a-Al2O3 with a crystalline Hf3AlC4 overlayer | ML-r2SCAN meta-GGA (remark: a learned potential made the glass; this method failed a lab check) | effective work function (EWF): 3.7 eV